Surrogate-model predictions

formula	symmetry	case	method	result
α-Al2O3	-	nearest-neighbor pair of S substituting for O and C in place of one Al atom	ML-predicted HSE06	complex binding energy with E_F at mid-gap 2.11 eV
cubic BN	-	interstitial F as a nearest neighbour of substitutional S on the N site	ML-estimated HSE06	binding energy of the complex formed via S_N(+1) + F_i(0) → S_N–F_i(+1) 0.3 eV
monoclinic HfO2	P21/c	N on O's site next to a vacancy of Hf	estimated HSE06	binding energy (positive if they attract) (N_O(-1) + v_Hf(-4) → N_O–v_Hf(-5)) -1.02 eV
monoclinic ZrO2	P21/c	Ti occupying one Zr site directly beside a single Cr interstitial	estimated HSE06	reaction energy gain for Ti_Zr(0) + Cr_i(+3) → Ti_Zr–Cr_i(+3) 0.43 eV